Estimated by a model fitted to DFT

| Formula | Space group | System | Functional | Result |
|---|---|---|---|---|
| CaF2 | Fm-3m, No. 225 | interstitial S diffusion, fluorite-type, q=-2 | estimated r2SCAN meta-GGA | migration barrier 1.04 eV |
| 2H-MoS2 | P6_3/mmc, No. 194 | Te(S)–Na(Mo) | surrogate HSE06 hybrid DFT | association energy (energy cost of separating the pair) for E_F = E_v + E_g/2 0.65 eV |
| ordered Hf0.5Zr0.5O2 | Pc, No. 7 | Na(i)–O(Hf), ordered mixed crystal | surrogate HSE06 hybrid DFT | association energy (energy cost of separating the pair) for (O(Hf)–Na(i))^{2+} from O(Hf)^{1+} + Na(i)^{1+} 0.85 eV |
| m-HfO2 | - | Sc(Hf)–Cu(Hf) | estimated HSE06 hybrid DFT | association energy (energy cost of separating the pair) for Fermi level at the host's own trapped hole's level 0.6 eV |